Machine-learning estimates, not calculations

| crystal | case | theory | remark | transition level above valence band (+3/+1) [eV] |
|---|---|---|---|---|
| 4H-SiC | Te at a site normally held by Si paired with interstitial H at nearest-neighbour distance | estimated HSE06 | shallow levels aren't counted | 0.6 |